| Crystal | Space group | System | Method | Remark | (−1/0) charge transition level above the VBM [eV] |
|---|---|---|---|---|---|
| Sr3Sc4O9 | R-3m | Li on Sr's site | ML-r²SCAN with HSE06 band edges | further charges may be stable | 0.75 |
| Ag<sub>2</sub>CdSiSe<sub>4</sub> | I-4 | Cd<sub>Si</sub> defect | ML-HSE06 | further charges may be stable | 0.42 |
| K2NaP | R3m | Si on P's site | ML-HSE06 | further charges may be stable | 1.23 |
| Ag<sub>3</sub>VS<sub>4</sub> | C2/c | Va<sub>S</sub> defect | ML-HSE06 | further charges may be stable | 1.34 |